About these data: all values are estimated by a machine-learned model of the named method and are neither calculated nor measured. Some random noise has been added.

Based on ML-estimated r2SCAN+rVV10, the interfacial work of separation for the In(101)-on-sinoite-type Si2N2O(010) interface carrying C at a dose of 3.5e14 cm^-2 (remark: this method failed its lab check) is estimated at about 1.3 J/m2.
Result for a layer of Pd(111) on a substrate of NbN(001) (rock salt structure) with 4.1e14 atoms/cm² of N sandwiched between them (remark: not checked against measurements), ML-estimated r2SCAN level, work of adhesion (energy per area to part the interface into relaxed surfaces, leaving the impurity where the energy is lower): 1.99 J/m2.
If ML-estimated r2SCAN+rVV10 is used for an interface holding 7.3e14 H atoms per square centimetre between Cu(111) and Si-ended La2SiO5(010) (X1 oxyorthosilicate structure) (remark: this method failed a lab check: a work of adhesion's change between two substrates), the resulting work of separation (relaxed, with the impurity staying on whichever surface gives the lower energy) is about 0.9 J/m2.
The ML-estimated r2SCAN+rVV10 work of separation after relaxation for an overlayer of Na(110) on B-ended ZrB2(0001) (aluminium diboride structure) with O impurities at 1.2e15 cm⁻² at the buried interface (remark: this method has passed no lab check, and failed one on pairs that react) is about 2.14 J/m².
Property: separation energy per unit area (after relaxation, impurity kept on the side that minimizes the energy); system: the interface between Li(110) and Mo2C(111) (ζ-Fe2N structure) containing H at a coverage of 0.67 ML (remark: this method has passed no lab check, and failed one on pairs that react); ML-estimated r2SCAN+rVV10 value: 2.7 J/m2.
If ML-estimated r2SCAN+rVV10 is used for an overlayer of Sn(100) on zircon-type ZrSiO4(101) with 13.6 atoms of Zr per square nanometre at the buried interface (remark: this method failed a lab check: a work of adhesion's change between two substrates), the resulting work of separation (relaxed separated slabs minus the joined interface, per unit area, with the impurity on its preferred side) is 2.1 J/m2.
Applied to Sb(0001) on ZrO2-ended BaZrO3(001) (cubic perovskite structure) with 6.5 Cl atoms per square nanometre where the two meet (remark: not checked against measurements), ML-estimated r2SCAN gives the interfacial work of separation as about 0.16 J/m2.
Using ML-estimated r2SCAN+rVV10, we find that the work of adhesion (energy per area to part the interface into relaxed surfaces, leaving the impurity where the energy is lower) for the In(101)/tetragonal zirconia-type ZrO2(001) boundary decorated with 10.6 atoms of Cl per square nanometre (remark: this method failed a lab check: a work of adhesion's change between two substrates) is about 0.6 J/m².
Our ML-estimated r2SCAN+rVV10 estimate of the relaxed work of separation (impurity left on the energetically preferred surface) for Ru(0001) on β-silicon nitride-type Si3N4(10-10) with 3.4 H atoms per square nanometre between them (remark: this method failed its lab check) is 1.9 J/m².
In ML-estimated r2SCAN, the relaxed work of separation associated with an interface holding a sheet density of 8.0e14 Si atoms per cm² between Cr(110) and NiGe(210) (MnP structure) (remark: not checked against measurements) is 2.38 J/m².
For the interfacial work of separation (both surfaces relaxed, impurity retained by the one that binds it more strongly) for Pt(111) on baddeleyite-type HfO2(001) with S at a coverage of 0.93 ML where the two meet (remark: not checked against measurements), the ML-estimated r2SCAN value is about 0.1 J/m2.
Q: What is the ML-estimated r2SCAN+rVV10 work of adhesion (energy per area to part the interface into relaxed surfaces, leaving the impurity where the energy is lower) for In(101) deposited over a sheet density of 8.7e14 C atoms per cm² on Mo-ended CuAl2-type Mo2B(001) (remark: this method has passed no lab check, and failed one on pairs that react)? A: 1.2 J/m2.
With the ML-estimated r2SCAN+rVV10 functional, the work of adhesion (energy per area to part the interface into relaxed surfaces, leaving the impurity where the energy is lower) for CoSi2(110) (fluorite structure) coated with Sb(0001), with N at 5.0 atoms per nm² at the boundary (remark: this method has passed no lab check, and failed one on pairs that react) works out to 0.8 J/m2.
